Surrogate-model predictions

| crystal | method | remark | work of separation W_sep [J/m²] |
|---|---|---|---|
| NbP(001) (I41md) on top of YCo5(0001) (P6/mmm) | ML-estimated r²SCAN+rVV10 | - | 4.19 |
| TiAl(101) (P4/mmm) on top of SnNb2O6(100) (C2/c) | ML-estimated r²SCAN+rVV10 | this method failed a lab check: work of separation | 1.01 |
| InAs(110) (F-43m) on top of Cu2CdGeTe4(001) (I-42m) | ML-estimated r²SCAN+rVV10 | - | 0.47 |
| P42/mnm MoO2(101) on P-3m1 CaMg2Bi2(10-11) | ML-estimated r²SCAN+rVV10 | this method failed a lab check: work of separation | 1.24 |